## SiP3PtSe7 in P1, neutral Se vacancy, Se-rich
ML-r²SCAN+D4 results
formation energy E$_f$: 0.92 eV

## Hf$_3$Si$_2$GePd$_3$ in P4/mmm
ML-DFT-r2SCAN results
shear modulus μ: 76 GPa

## 1L-MoSe$_2$/CuZn (110)
ML-r²SCAN+rVV10 results
unrelaxed work of adhesion: 0.67 J/m2

## Hf2Al4C3O15 in C2/c
ML-DFT-r2SCAN results
bulk modulus K: 190 GPa

## V$_2$MoO$_6$ in P4$_2$/mnm, single V ↔ Mo site swap, charge: 0
ML-r²SCAN+U results
antisite pair formation energy (nearby sites): 0.35 eV

## Ge$_5$H$_{14}$C$_5$O$_2$ (10-4) surface in P2$_1$/c
ML-DFT-r2SCAN results
surface energy σ: 0.07 J/m2

## CoWF$_6$ in P-1
ML-r²SCAN+U results
bulk modulus K: 21.1 GPa

## Mg$_3$ZnS$_4$ in Pmma, single Mg ↔ Zn site swap, charge: 0
ML-DFT-r2SCAN results
antisite pair formation energy (nearby sites): -0.08 eV

## Si$_{0.75}$Ba$_{0.19}$Zr$_{0.06}$O$_{1.81}$ glass
ML-DFT-r2SCAN results
remark: a learned potential made the glass
total dielectric constant (electronic + ionic): 6.86

## Pt$_5$Ga$_3$/Ga$_2$AsSb (001) contact
ML-DFT-r2SCAN results
interface energy: 0.38 J/m2

## N$_{18}$I$_{42}$O$_2$OsP$_2$ in P-1
ML-DFT-HSE06 results
predicted VBM–CBM gap: 1.29 eV

## SrHfN$_2$ in R-3m, manganese incorporated on the hafnium sublattice
ML-r²SCAN with HSE06 band edges results
remark: further charges may be stable
(0/-) acceptor level above the valence band: 0.98 eV

## Sr$_4$PdO$_6$ in R-3c, at T = 300 K
ML-DFT-r2SCAN results
κ$_{lat}$ without phonon-isotope scattering: 4.0 W/(m·K)

## Ir in Fm-3m, dilute solid solution of tungsten
ML-DFT-r2SCAN results
solution energy E$_{sol}$ (elemental solute reference): -1.21 eV

## Zr$_{0.43}$Hf$_{0.29}$Ti$_{0.28}$O$_x$ glass
ML-r²SCAN+rVV10 results
remark: a learned potential made the glass
mass density (ρ): 6.28 g cm⁻³

## VTe$_2$ (2L)
ML-r²SCAN+rVV10 results
remark: this method failed a lab check
work of separation: 0.361 J/m2

## Ca2Sc2(B2O5)(BO3)2 in C2/c, Ca on Sc's site, in the growth that favours it most
ML-r²SCAN with HSE06 band edges results
remark: further charges may be stable
defect formation energy at mid-gap: 0.10 eV

## Fe$_3$Si/β-Ga$_2$O$_3$ (100) contact
ML-DFT-r2SCAN results
interface energy: 2.34 J/m2

## interface between N and a-ZrO$_2$
ML-DFT-r2SCAN results
remark: a learned potential made the glass; this method failed a lab check
WF_eff: 4.12 eV

## film of a-NdScO$_3$ on GaN
ML-r²SCAN with hybrid band edges results
remark: a learned potential made the glass; this method failed a lab check; 4f levels left out
conduction band discontinuity (NdScO$_3$ relative to GaN): 1.57 eV

## Bi$_2$Te$_3$ in Fddd, bismuth vacancy (Vac$_\text{Bi}$) diffusion, ion charge: 3, path: the easiest
ML-HSE06 on a learned potential's paths results
activation energy for migration: 1.25 eV

## HgN$_2$ (001) surface in C2/c, from the bulk band edges
ML-DFT-HSE06 results
ionization potential: 5.57 eV

## CeCa$_5$Al$_2$ (010) surface in Cmce
an ML model of the study of adsorption in HSE06 (starting from r²SCAN+rVV10's structures) results
E$_{ad}$ of H using HSE06: -0.79 eV

## PaZr$_2$ in Cmcm
ML-QSGW results
predicted VBM–CBM gap: 0.22 eV